ML estimates for real and hypothetical materials (not first-principles results):

crystal & symmetry & functional & ρ × λ (worst axis) [×10⁻¹⁶ Ω m²] \\
\hline
Ba6Zn2Sn & Immm & ML-DFT (r2SCAN) & 102 \\
ScCu$_5$ & P$\bar{6}$2m & ML-DFT (r2SCAN) & 13.0 \\
CePt$_5$Sb & P$\bar{1}$ & ML-DFT (r2SCAN) & 46.8 \\
Cs$_2$La$_2$GeS$_2$ & R$\bar{3}$m & ML-DFT (r2SCAN) & 584 \\
In$_2$Sn$_9$SbSe$_{10}$S$_3$ & I4$_1$/amd & ML-r2SCAN+rVV10 & 114 \\
Y$_2$ZnGaTe$_5$ & Cmc2$_1$ & ML-r2SCAN+rVV10 & 291 \\
TiCrNi$_6$ & P$\bar{6}$m2 & ML-DFT (r2SCAN) & 23.1 \\
ZrIn3NiSnTe3 & P-4m2 & ML-r2SCAN+rVV10 & 97 \\
ZrZnGa & P$\bar{6}$m2 & ML-DFT (r2SCAN) & 29.5 \\
Y$_3$Ag & P4/mmm & ML-DFT (r2SCAN) & 43.9 \\
Sn5As4P & I4/mmm & ML-DFT (r2SCAN) & 10.3 \\
NiAu2InB & P4/mmm & ML-DFT (r2SCAN) & 21.7 \\
Y5SbP4 & R-3m & ML-DFT (r2SCAN) & 147 \\
LaYRu$_2$Si$_2$ & P4mm & ML-DFT (r2SCAN) & 19.9 \\
CaInGaSn & Pmmm & ML-r2SCAN+rVV10 & 11.6 \\
YPd4Zn8 & Pmmn & ML-DFT (r2SCAN) & 21.0 \\